Surrogate-model predictions for materials that may not exist (not simulated directly).

triclinic Ru₃Al₂Si₃ (No. 2), boron-on-silicon substitution; ML-r2SCAN with HSE06 band edges (remark: further charges may be stable); (0/-1) level relative to the valence band maximum: 0.00 eV